Values estimated by a neural network for possibly hypothetical materials (not calculations).

ML-r²SCAN run on K in Ru at 600 K finished: Gibbs energy of GB segregation = -1.7 eV
ML-r²SCAN run on indium in platinum at 500 K finished: Gibbs energy of GB segregation = -0.2 eV
ML-r²SCAN run on hydrogen in aluminum at 750 K finished: Gibbs energy of GB segregation = -0.2 eV
ML-r²SCAN run on zinc in aluminum at 500 K finished: Gibbs energy of GB segregation = -0.2 eV